GaHgAsTe(112̄0) surface in R3m by an ML model of the study of adsorption in HSE06 (starting from r²SCAN+rVV10's structures) → DFT-HSE06 adsorption energy of atomic oxygen 1.1 eV
IrPd₅Be₂ intermetallic in P4/mmm, (100)-oriented surface by ML-r²SCAN → ΔE_H* (r2SCAN) -0.6 eV
MgCu₄Bi intermetallic in F4̄3m, (111)-oriented surface by ML-RPBE → CO adsorption energy (RPBE) -0.8 eV
sodium tin antimonide (Na₃SnSb₃) in Cm, (010)-oriented surface by an ML model of the study of adsorption in HSE06 (starting from r²SCAN's structures) → DFT-HSE06 adsorption energy of atomic hydrogen 0.0 eV